# Neural-network predictions for known or invented materials

When the Au(111)/Ga-terminated Ti2GaC(0001) interface is calculated with ML-r²SCAN+rVV10 (remark: this method failed a lab check), the work of adhesion (capped at twice the metal surface energy) is 2.45 J/m^2.
When InGaIr2Pd5Ru5 (P-6) is calculated with ML-DFT-r2SCAN, the width of the hyperbolic region is 0.000 eV.
When Sc2Ni2Mn (Immm) is calculated with ML-DFT-r2SCAN, the magnon bandwidth is 100 meV.
We ran ML-DFT-r2SCAN on Sc3Mn2Co10W2Au3 (P6_3/mmc) and found that its R(550 nm) is 57.0 %.
We ran ML-r²SCAN+SOC on Np8Br5Cl35 (P2_12_12_1) and found that its valence-band spin-splitting coefficient α is 0.0733 eV Å.
We ran ML-DFT-r2SCAN on Re12NiAl3 (Pmmm) and found that its crystal binding energy relative to isolated atoms is 6.89 eV per atom.
We ran ML-r²SCAN+U shifted to the HSE06 gap on Sr2FeMoO6 (P21/c) and found that its static refractive index n(0) is 2.67.
When La2TeF4 (R-3m) is calculated with ML-DFT-HSE06, the D_calc is 6.31 g cm⁻³.